Output of a DFT surrogate for materials that may not exist (not simulated directly)

ML-DFT (r2SCAN) run on KZn4VO7 [P63mc], at 300 K finished: heat-capacity-weighted anharmonic linewidth (% of frequency) = 4.09
ML-DFT (r2SCAN) run on MoNi12Cu3 [P4/mmm] finished: ε′(633 nm) = -15.0
ML-DFT (r2SCAN) run on LaHf₃Zn₈ [Fdd2] finished: Debye temperature from the mean phonon frequency = 256 K
ML-DFT (r2SCAN) run on TiMo₃Pt₇Rh₄ [Pmm2] finished: stiffness coefficient c12 = 191 GPa
ML-DFT (r2SCAN) run on Ba₆Sn₃Hg₄Te₁₃S₃ [P4̄3m] finished: polaron binding energy for electrons = 12 meV
ML-r2SCAN shifted to the HSE06 gap run on MgSr2V2O8 [R-3] finished: n (E ∥ c, λ = 589 nm) = 2.02
ML-r2SCAN with HSE06 band edges run on Ti2In5 on AlN(000-1) (remark: this method failed a lab check) finished: p-type SBH = 3.26 eV
ML-r2SCAN+rVV10 run on a-Ga-In-Si-O (cation ratio Ga:In:Si = 51:37:12) (remark: a learned potential made the glass) finished: mean nearest-neighbour bond distance = 1.975 angstrom
ML-DFT (r2SCAN) run on Hf₃Zr₃Cr₃Sb₄Pd₃Au₂ [P6̄2m] finished: VLT (10 nm film) = 23.3 %
ML-r2SCAN+rVV10 run on InGaSb2 [I-42d], at 300 K finished: median mean free path Λ of thermal energy carriers = 313 nm
ML-DFT (r2SCAN) run on Zr₂Fe₂PdPt₂Rh [Cm] finished: degree of spin polarisation at the Fermi energy = -42 %
ML-DFT (r2SCAN) run on Hf₂₀Zn₄Pd₃PtAu₁₂ [P4̄m2] finished: optical reflectivity R at 550 nm = 50.1 %